# Predictions of a model fitted to DFT for materials that may not exist (not calculations)

a Gd/BeTe (110) stack was studied in ML-DFT-r2SCAN, where its specific interface energy γi equals -2.05 J m-2.